Formula & Space group & System & Functional & Total energy change on exchanging the positions of two nearby atoms [eV] \\
\hline
Sr2Sc2O2Se3 & C2/m & Sc and Sr on each other's sites, charge: 0 & ML-r2SCAN+rVV10 & 2.10 \\